Predictions of a model fitted to DFT for possibly hypothetical materials (not calculations):

| compound | space group | system | functional | remark | transition level above valence band (+1/0) [eV] |
|---|---|---|---|---|---|
| ordered Cd₀.₁₂₅Mg₀.₈₇₅Se | F4̄3m, #216 | antisite selenium on the magnesium sublattice | ML-r2SCAN with HSE06 band edges | further charges may be stable | 0.93 |